Estimates for ideal, clean interfaces

According to ML-r²SCAN+rVV10, P4/mmm FePd(001) on I4/m Ba2CaWO6(001) (remark: this method failed a lab check: work of separation) has a work per unit area to separate the interface into two free surfaces of 2.6 J m⁻². At the ML-r²SCAN+rVV10 level, Pnma Cr3C2(001) on Im-3m Ta(110) shows a work per unit area to separate the interface into two free surfaces of 5.7 J m⁻². According to ML-r²SCAN+rVV10, WO₂(100) covered by In(101) (remark: this method has passed no lab check, and failed one on pairs that react) has a reversible work per unit area to separate the interface into two free surfaces of 1 J m⁻². According to ML-r²SCAN+rVV10, WC-type ZrTe(101̄1) with a hexagonal WC(112̄0) overlayer has a work per unit area to separate the interface into two free surfaces of 4 J m⁻². At the ML-r²SCAN+rVV10 level, chalcopyrite CuInTe₂(110) with an α-Al(110) overlayer (remark: this method failed a lab check: work of separation) shows a work per unit area to separate the interface into two free surfaces of 0.8 J m⁻². At the ML-r²SCAN+rVV10 level, L12 ScRh₃(111) with a CsCl-type TmTl(111) overlayer shows a work per unit area to separate the interface into two free surfaces of 3.3 J m⁻². According to ML-r²SCAN+rVV10, orthorhombic CoAsS(010) with a hexagonal Hf₅Ge₃(101̄0) overlayer (remark: this method failed a lab check: work of separation) has a work per unit area to separate the interface into two free surfaces of 3.1 J m⁻². According to ML-r²SCAN+rVV10, cubic TiIr₃(110) with a fcc Pt(100) overlayer has a work per unit area to separate the interface into two free surfaces of 5.6 J m⁻².